Machine-learning estimates, not calculations

| Crystal | Space group | System | Theory | Remark | Result |
|---|---|---|---|---|---|
| α-Al2O3 | R-3c | Lu_Al-Zn_Al pair | ML-predicted HSE06 | shallow levels aren't counted | transition level above valence band (+2/+1) 0.09 eV |
| β-Ga2O3 | C2/m | Li on Ga's site next to Y on Ga's site | surrogate HSE06 | - | binding energy of the neutral pair 0.57 eV |
| bixbyite In2O3 | - | complex of calcium at an indium site and substitutional nitrogen on the oxygen sublattice | ML-predicted HSE06 | - | fixed-charge binding energy (q = -1) -0.11 eV |
| zinc-blende gallium(III) arsenide | F$\bar{4}$3m, cubic | complex of interstitial vanadium and a selenium atom occupying an arsenic lattice site | estimated HSE06 | shallow levels aren't counted | E(0/+) - E$_{VBM}$ 1.15 eV |